Predictions of a model fitted to DFT (not first-principles results)

Crystal  Symmetry  Method  Lowest plasmon energy ħω_pl [eV]
Ta5Nb2  I4/mmm  ML-DFT (r2SCAN)  20.3